{"formula": "Ba5 Ca3 Te8", "sg": "R-3m", "case": "at T = 300 K", "xc": "ML-r2SCAN+rVV10", "κ_lat without phonon-isotope scattering [W m⁻¹ K⁻¹]": 4}
{"formula": "Be1 Cu2 O4", "sg": "I41/amd", "case": "at T = 300 K", "xc": "ML-r²SCAN", "κ_lat without phonon-isotope scattering [W m⁻¹ K⁻¹]": 45}
{"formula": "La2CuAsS5", "sg": "P3", "xc": "ML-r²SCAN", "isotopically pure average lattice thermal conductivity at 300 K (r2SCAN, BTE) [W m⁻¹ K⁻¹]": 1.0}
{"formula": "Al2 Se1 Sn1", "sg": "I-42d", "xc": "ML-r²SCAN", "isotopically pure average lattice thermal conductivity at 300 K (r2SCAN, BTE) [W m⁻¹ K⁻¹]": 13}
{"formula": "Ca1 Mo2 N6 W1", "sg": "R3m", "case": "temperature: 300", "xc": "ML-r²SCAN", "isotopically pure average lattice thermal conductivity at 300 K (r2SCAN, BTE) [W m⁻¹ K⁻¹]": 48}
{"formula": "BaMgCrSe3", "sg": "P21/m", "case": "at 300 K", "xc": "ML-r²SCAN", "κ_lat without phonon-isotope scattering [W m⁻¹ K⁻¹]": 1.4}
{"formula": "Ba2TeSe", "sg": "P4/mmm", "xc": "ML-r²SCAN", "isotopically pure average lattice thermal conductivity at 300 K (r2SCAN, BTE) [W m⁻¹ K⁻¹]": 5}
{"formula": "As2 K2 O8 Sn1", "sg": "P-3", "case": "at T = 300 K", "xc": "ML-r²SCAN", "κ_lat without phonon-isotope scattering [W m⁻¹ K⁻¹]": 1.6}
{"formula": "GaAl2Ge2As3", "sg": "R3m", "case": "at 300 K", "xc": "ML-r²SCAN", "κ_lat without phonon-isotope scattering [W m⁻¹ K⁻¹]": 40}
{"formula": "Rb3BS3", "sg": "P3m1", "case": "at 300 K", "xc": "ML-r2SCAN+rVV10", "κ_lat without phonon-isotope scattering [W m⁻¹ K⁻¹]": 0.6}
{"formula": "Cu2 Mg1 Se4 Ti1", "sg": "I-42m", "case": "temperature: 300", "xc": "ML-r²SCAN", "isotopically pure average lattice thermal conductivity at 300 K (r2SCAN, BTE) [W m⁻¹ K⁻¹]": 4}
{"formula": "S1 Te1 Zn2", "sg": "P6522", "xc": "ML-r²SCAN", "isotopically pure average lattice thermal conductivity at 300 K (r2SCAN, BTE) [W m⁻¹ K⁻¹]": 5}
{"formula": "Ge2 Te6 Zn3", "sg": "P-31c", "case": "temperature: 300", "xc": "ML-r²SCAN", "isotopically pure average lattice thermal conductivity at 300 K (r2SCAN, BTE) [W m⁻¹ K⁻¹]": 0.9}
{"formula": "Cu2 Lu1 S8 Y1 Zr2", "sg": "Imma", "case": "at T = 300 K", "xc": "ML-r²SCAN", "κ_lat without phonon-isotope scattering [W m⁻¹ K⁻¹]": 3.1}
{"formula": "F6 Ga1 In1 V1", "sg": "P312", "case": "at T = 300 K", "xc": "ML-r2SCAN+U", "κ_lat without phonon-isotope scattering [W m⁻¹ K⁻¹]": 1.1}
{"formula": "Mg3 Mn1 O4", "sg": "Cm", "xc": "ML-r²SCAN", "isotopically pure average lattice thermal conductivity at 300 K (r2SCAN, BTE) [W m⁻¹ K⁻¹]": 34}
{"formula": "Cd7 In2 Te12 Zn2", "sg": "Cmcm", "xc": "ML-r2SCAN+rVV10", "isotopically pure average lattice thermal conductivity at 300 K (r2SCAN, BTE) [W m⁻¹ K⁻¹]": 1.8}
{"formula": "TlB6PbCl8", "sg": "R3m", "case": "at 300 K", "xc": "ML-r²SCAN", "κ_lat without phonon-isotope scattering [W m⁻¹ K⁻¹]": 0.4}
{"formula": "Cd1 Cu1 Lu1 Te4 Zn1", "sg": "R3m", "xc": "ML-r2SCAN+rVV10", "isotopically pure average lattice thermal conductivity at 300 K (r2SCAN, BTE) [W m⁻¹ K⁻¹]": 3.0}
{"formula": "Ag1 As2 Ba4 Hf1 Se5 Y1", "sg": "Imma", "case": "at T = 300 K", "xc": "ML-r²SCAN", "κ_lat without phonon-isotope scattering [W m⁻¹ K⁻¹]": 1.5}
{"formula": "BaLa2PbO6", "sg": "P21/c", "case": "at 300 K", "xc": "ML-r²SCAN", "κ_lat without phonon-isotope scattering [W m⁻¹ K⁻¹]": 1.7}
{"formula": "Ca4 Si1 Te2", "sg": "I-42d", "xc": "ML-r²SCAN", "isotopically pure average lattice thermal conductivity at 300 K (r2SCAN, BTE) [W m⁻¹ K⁻¹]": 1.6}
{"formula": "F5 Ir3 La2 Se7", "sg": "C2", "case": "at T = 300 K", "xc": "ML-r2SCAN+rVV10", "κ_lat without phonon-isotope scattering [W m⁻¹ K⁻¹]": 2.6}
{"formula": "Sn2TeSe", "sg": "Pmc21", "case": "at 300 K", "xc": "ML-r2SCAN+rVV10", "κ_lat without phonon-isotope scattering [W m⁻¹ K⁻¹]": 1.2}